formula, symmetry, theory, remark, result
LiAgTe, Pnma, ML-r²SCAN and r²SCAN+rVV10, -, electronic part of the relative permittivity (ε_el) 8.1
(102)-oriented Ga2CdGeAs4 surface, I-42m, ML-r²SCAN+rVV10, -, surface energy 0.76 J/m2
"gallium antimonide/AlP0.6875As0.3125, (001) orientation, at the in-plane lattice constant of GaP", -, ML-HSE06 + spin-orbit coupling, this method failed a lab check, valence band discontinuity ΔE_v (positive if higher in the first layer) 2.12 eV
MgAg2, P63/mmc, ML-r2SCAN, -, mean linear CTE at 300 K 19.5 ppm/°C